Machine-learning estimates, not calculations

According to ML-estimated r2SCAN+rVV10, AlF<sub>3</sub>(11-20) [R-3c] covered by LiPb(11-20) [R-3m] (remark: this method failed a lab check: work of separation) has a work of separation W<sub>sep</sub> of 0.72 J/m^2. According to ML-estimated r2SCAN+rVV10, Rb<sub>2</sub>Se(111) [Fm-3m] covered by Ta<sub>2</sub>Ni(211) [I4/mcm] (remark: this method failed a lab check: work of separation) has a work of separation W<sub>sep</sub> of 0.8 J/m^2. At the ML-estimated r2SCAN+rVV10 level, YCuS<sub>2</sub>(001) [Pnma] covered by GaP(111)A [F-43m] shows a work of separation W<sub>sep</sub> of 0.83 J/m^2. According to ML-estimated r2SCAN+rVV10, Ca<sub>3</sub>WO<sub>6</sub>(001) [P2<sub>1</sub>/c] covered by CaF<sub>2</sub>(110) [Fm-3m] has a work of separation W<sub>sep</sub> of 1.12 J/m^2. According to ML-estimated r2SCAN+rVV10, ZrRu(100) [Pm-3m] covered by Al(111) [Fm-3m] has a work of separation W<sub>sep</sub> of 4.93 J/m^2. At the ML-estimated r2SCAN+rVV10 level, NiTe<sub>2</sub>(0001) [P-3m1] covered by LaPb<sub>3</sub>(111) [Pm-3m] shows a work of separation W<sub>sep</sub> of 0.94 J/m^2. According to ML-estimated r2SCAN+rVV10, RuSb<sub>2</sub>(110) [Pnnm] covered by Ag(111) [Fm-3m] (remark: this method failed a lab check: work of separation) has a work of separation W<sub>sep</sub> of 1.29 J/m^2. At the ML-estimated r2SCAN+rVV10 level, P63/mmc NiSb(10-11) on Fm-3m CoSi2(111) shows a work of separation W<sub>sep</sub> of 2.5 J/m^2.